These notes report only estimates from a machine-learned model of what the named methods would give, not calculations or measurements. Some random noise has been added.

The surrogate r²SCAN+rVV10 number for the relaxed interfacial work of separation of the Ag(111)/Hf-terminated aluminium diboride-type HfB2(0001) stack with fluorine at a coverage of 1/4 ML between the layers (remark: this method has passed no lab check, and failed one on pairs that react) is 2.3 J m-2.
For Ti(0001) on β-YF3-type YF3(001) with 8.0e14 atoms/cm² of oxygen between them (remark: not checked against measurements), surrogate DFT (r2SCAN) gives the interfacial work of separation (both surfaces relaxed, impurity retained by the one that binds it more strongly) as 1.16 J m-2.
Surrogate r²SCAN+rVV10 puts the work of adhesion (energy per area to part the interface into relaxed surfaces, leaving the impurity where the energy is lower) for the Ni(111)/wurtzite-type AlN(10-10) junction incorporating fluorine at an areal density of 9.7 nm^-2 (remark: this method failed its lab check) at 1.90 J m-2.
Evaluating the relaxed adhesion energy (work per area to split the interface, minimized over which surface keeps the impurity) for a layer of Sr(111) on a substrate of C-terminated tungsten carbide-type WC(0001) with 3.4 nitrogen atoms per square nanometre sandwiched between them (remark: this method has passed no lab check, and failed one on pairs that react) with surrogate r²SCAN+rVV10 gives about 3.4 J m-2.
Surrogate DFT (r2SCAN) | Rh(001) in contact with SiO2(0001) (quartz type) across an interface containing a sheet density of 1.3e15 sulfur atoms per cm² (remark: not checked against measurements) | relaxed work of separation | 0.2 J m-2
Surrogate r²SCAN+rVV10 predicts the interfacial work of separation for the Tl(0001)/Ti-terminated 211 MAX-type Ti2AlN(0001) interface after the addition of 11.1 atoms/nm² of manganese (remark: this method has passed no lab check, and failed one on pairs that react) to be about 2.25 J m-2.
What does surrogate DFT (r2SCAN) give for the relaxed work of separation (impurity left on the energetically preferred surface) of the interface between TiN(001) and W5Si3-type Mo5Si3(101) containing zirconium at a dose of 2.9e14 cm^-2 (remark: not checked against measurements)? 1.52 J m-2.
Entry for the W(110)/rock salt-type NaF(001) interface with aluminum impurities at 1.1e15 cm⁻² (remark: this method failed a lab check: a work of adhesion's change between two substrates): surrogate r²SCAN+rVV10 relaxed separation energy per unit area = 0.83 J m-2.
In this work, the interfacial work of separation for Pb(111) deposited over oxygen at 12.0 atoms per nm² on Nb-terminated aluminium diboride-type NbB2(0001) (remark: not checked against measurements) at the surrogate DFT (r2SCAN) level is 0.25 J m-2.
For the work of separation after relaxation of Al3Sc(111)/TiSi2(111) (C49 type) with oxygen at a dose of 9.7e14 cm^-2 between film and substrate (remark: this method has passed no lab check, and failed one on pairs that react), surrogate r²SCAN+rVV10 yields 1.00 J m-2.
Next is Sn(100) on W-terminated tungsten carbide-type WC(0001) with 4.6 sulfur atoms per square nanometre between them (remark: not checked against measurements), where surrogate DFT (r2SCAN) puts the work of separation at about 0.76 J m-2.
Entry for Pt(111) bonded to TiO2(110) (rutile type) with magnesium at a dose of 2.6e14 cm^-2 in between (remark: this method failed a lab check: a work of adhesion's change between two substrates): surrogate r²SCAN+rVV10 relaxed work of separation (cost per unit area of detaching the film, with the impurity on the more favourable face) = 1.9 J m-2.
